Machine-learning estimates, not calculations

[ML-r2SCAN+rVV10] TaB (010)/ZrNi3 (10-10): work of separation = 5.38 J/m²
[ML-r2SCAN+rVV10] Al (110)/KSmS2 (0001) (remark: this method failed a lab check: work of separation): work of separation = 0.2 J/m²
[ML-r2SCAN+rVV10] Fe3Al2Si3 (001)/RuGa2 (001): work of separation = 3.21 J/m²
[ML-r2SCAN+rVV10] Pm-3m NbRh3(100) on P63/mmc RhTe(10-10): work of separation = 3.05 J/m²
[ML-r2SCAN+rVV10] PrCd (110)/Ga2Se3 (010) (remark: this method failed a lab check: work of separation): work of separation = 1.84 J/m²
[ML-r2SCAN+rVV10] Fd-3m HfW2(111) on I4/mmm Pa(110): work of separation = 5.29 J/m²
[ML-r2SCAN+rVV10] Pt (111)/NbC (110) (rock salt type) (remark: this method has passed no lab check, and failed one on pairs that react): work of separation = 4.43 J/m²
[ML-r2SCAN+rVV10] Pb(111) on Ta2O5(110) (B-type pentoxide structure) (remark: this method failed a lab check: a work of adhesion's change between two substrates): work of separation = 0.56 J/m²
[ML-r2SCAN+rVV10] CuTe (001)/InS (010) (remark: this method failed a lab check: work of separation): work of separation = 0.26 J/m²
[ML-r2SCAN+rVV10] Na (110)/KBr (001) (rock salt type) (remark: this method failed a lab check: a work of adhesion's change between two substrates): work of separation = 0.16 J/m²
[ML-r2SCAN+rVV10] Au2O3 (110)/CdGeAs2 (110): work of separation = 2.88 J/m²
[ML-r2SCAN+rVV10] SrPd5 (10-10)/TmTl (111): work of separation = 3.73 J/m²
[ML-r2SCAN+rVV10] CoSn (10-10)/SrNb4O6 (001): work of separation = 1.46 J/m²
[ML-r2SCAN+rVV10] tetragonal GeO2 (110)/BiCuS2 (001): work of separation = 0.71 J/m²
[ML-r2SCAN+rVV10] MgSiAs2 (110)/AgGaS2 (110): work of separation = 1.35 J/m²
[ML-r2SCAN+rVV10] Ni3C (10-14)/V3Si (100): work of separation = 4.63 J/m²
[ML-r2SCAN+rVV10] Fd-3m TiW(100) [bcc (100)] on I4/mmm Rb2HgO2(001) (remark: this method failed a lab check: work of separation): work of separation = 2.31 J/m²
[ML-r2SCAN+rVV10] MgTe (11-20)/Ag2BaSnS4 (100): work of separation = 0.69 J/m²
[ML-r2SCAN+rVV10] ErMg (100)/Mn3Ga (001): work of separation = 2.81 J/m²
[ML-r2SCAN+rVV10] orthorhombic CsPbBr3 (010)/Na2PtO2 (001): work of separation = 0.53 J/m²
[ML-r2SCAN+rVV10] Fm-3m YB12(111) on Pmmn RuB2(100): work of separation = 4.61 J/m²
[ML-r2SCAN+rVV10] ZrW2 (100)/LaNi2 (110): work of separation = 3.83 J/m²
[ML-r2SCAN+rVV10] Sn (100)/Sc4C3 (110) (remark: this method failed a lab check: work of separation): work of separation = 1.9 J/m²
[ML-r2SCAN+rVV10] P213 PtAl(110) on P-3m1 ZrSe2(0001) (remark: this method failed a lab check: work of separation): work of separation = 0.87 J/m²